Surrogate-model predictions (not calculations):

ML-DFT (r2SCAN) gives AgPd3Sr2 (P63/mmc, #194) a unscreened plasma energy of free electrons of 3.4 eV.
ML-DFT (r2SCAN) predicts that Rb2HgSe2O6 (R-3m, #166) has a distance to the next valence band of 0.02 eV.